1. PtV3O3 (P-3m1): ML-DFT-r2SCAN atomic volume 10.8 A^3/atom
2. LaP$_2$S$_6$Tl (P2$_1$, #4): ML-DFT-r2SCAN vibrational Helmholtz free energy at 298 K -10 meV atom⁻¹
3. C$_4$Co$_8$P$_3$SbY$_4$ (P4mm, #99): ML-DFT-r2SCAN C$_{33}$ 266 GPa
4. Cu$_2$Ga$_{10}$Ti (Fmmm, #69): ML-DFT-r2SCAN ε$_2$^inter(3 eV) 19.7